A fitted model's guesses for possibly hypothetical materials:

AgMg(110)–ZrO2(100) (polar orthorhombic hafnia type) interface by ML-r2SCAN+rVV10 (remark: this method failed a lab check) → interface separation energy 1.23 J/m²